Q: What does ML-DFT-r2SCAN give for K₃Cd₄F₁₂ in Im3̄, No. 204?
A: The free-carrier plasma frequency is 1.54 eV.

Q: What does ML-DFT-r2SCAN give for ordered Cs₂Te₀.₂₅Se₀.₇₅ in Pm3̄m, No. 221?
A: The shear elastic modulus is 5.4 GPa.

Task: estimate the ML-r2SCAN+rVV10 result for PuCl₂ in C2, No. 5.
Answer: K0 30.4 GPa

Q: What does ML-DFT-r2SCAN give for Ag₆Zn in R3̄m, No. 166?
A: The estimated E_gap is 0.00 eV.

Task: estimate the ML-r2SCAN+rVV10 result for Cs₃KSb₂O₅ in Cm, No. 8.
Answer: shear elastic modulus 11.4 GPa

Task: estimate the ML model of a dielectric-dependent hybrid + spin-orbit coupling result for the β-AlGaO₃/β-Al₁.₅In₀.₂₅Ga₀.₂₅O₃ interface, pseudomorphic on β-Al₁.₅Ga₀.₅O₃(2̄01) (remark: this method failed a lab check).
Answer: Ec(second layer) - Ec(first layer) 0.08 eV

Q: What does ML-r2SCAN+U give for Ba₃Fe₃SbPd₂O₁₄ in P321, No. 150 (at 300 kelvin)?
A: The monoisotopic lattice thermal conductivity is 3.13 W/m·K.

Task: estimate the ML-r2SCAN+rVV10 result for Y₆OsBr₁₀ in P1̄, No. 2.
Answer: effective mass of a hole (m*h) 2.08 mₑ

Q: What does ML-r2SCAN+rVV10 with HSE06 band edges give for monolayer TiS3 on NbS2 (remark: this method failed a lab check)?
A: The φBn is 0.96 eV.

Q: What does ML-DFT-r2SCAN give for Hf₂AgAu₃ in P4mm, No. 99?
A: The shear elastic modulus is 52 GPa.

Q: What does ML-DFT-r2SCAN give for the ZrRuGa₂(111) surface in Cmcm, No. 63?
A: The E_vac − EF is 4.17 eV.

Task: estimate the ML model of the study of a defect (r2SCAN, against HSE06's band edges) result for the point defect Hᵢ in ordered In₀.₅Al₀.₅Sb in R3m, No. 160 (remark: further charges may be stable).
Answer: mid-gap defect formation energy in the most favourable chemical-potential limit 1.66 eV

Q: What does ML-DFT-HSE06 give for Ba2Na4Ho2Si4O15 in Cc (remark: 4f levels left out)?
A: The estimated E_gap is 6.11 eV.

Task: estimate the ML-DFT-HSE06 result for KGd4AuO8 in Cmmm.
Answer: estimated E_gap 3.46 eV

Q: What does ML-DFT-HSE06 give for LaCoPdAs₂ in P4/nmm, No. 129?
A: The estimated E_gap is 0.00 eV.

Q: What does ML-r2SCAN with HSE06 band edges give for the point defect Li_In in Sr₉Pt₂In₄O₁₄ in C2/m, No. 12 (remark: further charges may be stable)?
A: The (0/−1) acceptor level above the valence band is 0.60 eV.

Task: estimate the ML-DFT-r2SCAN result for La₄DySc₂AlO₁₂ in P1̄, No. 2.
Answer: formation energy per atom -3.76 eV per atom

Q: What does ML-HSE06 + spin-orbit coupling give for the Si₁₋ₓGeₓ (x = 0.15625)/ZnSe₁₋ₓTeₓ (x = 0.1875) interface, pseudomorphic on Ge(110) (remark: this method failed a lab check)?
A: The Ev(first layer) - Ev(second layer) is 0.66 eV.

Task: estimate the ML-G0W0 with spin-orbit coupling result for SrZnBiH in P-3m1.
Answer: estimated E_gap 0.65 eV

Q: What does ML-r2SCAN+rVV10 give for 1L-MoTe₂ on a TiS₂ electrode?
A: The unrelaxed separation energy per unit area is 0.32 J/m^2.

Task: estimate the ML-r2SCAN with HSE06's shift result for amorphous Si72K28 oxynitride with 60% N (remark: a learned potential made the glass; this method failed a lab check).
Answer: estimated optical band gap (Tauc) 4.54 eV

Task: estimate the ML-r2SCAN+rVV10 result for NiAl(110) on top of TiSi(210) (remark: this method failed a lab check).
Answer: interfacial cleavage energy 2.80 J/m^2

Task: estimate the ML-DFT-r2SCAN result for Sc₂Ga₇IrRu₃Rh in P4mm, No. 99.
Answer: K0 164 GPa

Task: estimate the ML-r2SCAN+rVV10 result for GeSiS₃ in P2₁/c, No. 14 (remark: without LO-TO splitting).
Answer: highest-frequency Γ mode without LO–TO splitting 597 cm-1

Task: estimate the ML-HSE06 + spin-orbit coupling result for the InₓGa₁₋ₓSb (x = 0.25)/In₀.₀₆₂₅Al₀.₄₃₇₅Ga₀.₅As₀.₂₅Sb₀.₇₅ interface, pseudomorphic on In₀.₁₂₅Al₀.₈₇₅Sb(001) (remark: this method failed a lab check).
Answer: Ec(second layer) - Ec(first layer) 0.25 eV

Q: What does ML-DFT-r2SCAN give for BiTa₇O₁₉ in P6̄c2, No. 188?
A: The clamped-ion dielectric permittivity ε(∞) is 5.40.

Task: estimate the ML-DFT-r2SCAN result for Sr3Ca2Nb6Au4F36 in P-1 (at 300 K).
Answer: monoisotopic lattice thermal conductivity 0.63 W/m·K

Task: estimate the ML-DFT-r2SCAN result for Ba₁₆Sr₈Pt₆RhCl₂ in Fmm2, No. 42.
Answer: shear elastic modulus 8.4 GPa

Task: estimate the ML-DFT-r2SCAN result for Zr₃P in P4₂/n, No. 86.
Answer: shear elastic modulus 68 GPa

Task: estimate the ML-DFT-r2SCAN result for amorphous SiMgTaOx (Si:Mg:Ta = 47:44:9) (remark: a learned potential made the glass).
Answer: estimated electronic gap counting tail states 4.21 eV

Q: What does ML-r2SCAN+rVV10 give for amorphous Si84La16 oxynitride with 22% N (remark: a learned potential made the glass)?
A: The Young's modulus of elasticity is 94 GPa.

Task: estimate the ML-DFT-r2SCAN result for crystalline MoTa on amorphous Al2O3 with 7 O/nm² between them (remark: a learned potential made the glass).
Answer: unrelaxed interfacial separation energy per unit area 1.75 J/m^2